Neither calculated nor measured, every value below is a machine-learned model's estimate of what the named method would find. Some random noise has been added.

Checked the surrogate HSE06 binding energy (positive if they attract) (between neutral defects) for the Nb_W–Bi_Se center in 2H-WSe2 and got -0.02 eV.
Result for the copper-niobium pair (Cu_i–Nb_i) in gallium(III) antimonide-I, surrogate HSE06 level, pair binding energy for neutral defects (positive = bound): 0.8 eV.
Method: surrogate HSE06; property: binding energy Eb (neutral defects, energy released on pairing); structure: the cobalt-oxygen pair (Co(i)–O(i)) in wurtzite AlN; value: 3.7 eV.
If you need the association energy (positive = bound) for neutral pair from neutral constituents for Au on Mo's site next to Sr on Mo's site in 2H-MoS2 (P63/mmc), surrogate HSE06 gives about 1.1 eV.
Surrogate HSE06 predicts the complex binding energy (sum of the two neutral formation energies minus that of the neutral pair) for monolayer MoTe2 containing a single indium atom replacing Te and a single sulfur atom replacing Mo as nearest neighbours to be 2.63 eV.
Based on surrogate HSE06, the binding energy (separated minus paired, all defects neutral) for a complex of the Se_S substitutional defect and the vanadium adatom at nearest-neighbour separation in monolayer WS2 is estimated at 0.6 eV.
If surrogate HSE06 is used for the complex formed by a rhenium substitutional on aluminum and a selenium substitutional on arsenic (Re_Al–Se_As) in zinc-blende aluminum arsenide, the resulting binding energy of the complex (positive means attraction) for neutral pair from neutral constituents is 0.3 eV.
